Estimates for ideal, clean interfaces

According to ML-predicted r²SCAN+rVV10, Fm-3m BaF2(110) on R-3m B6P(10-11) has an ideal work of separation of 1.6 J m⁻².
At the ML-predicted r²SCAN+rVV10 level, Cr(110) on InTaO4(010) (wolframite structure) (remark: this method failed a lab check: a work of adhesion's change between two substrates) shows an ideal work of separation of 2.36 J m⁻².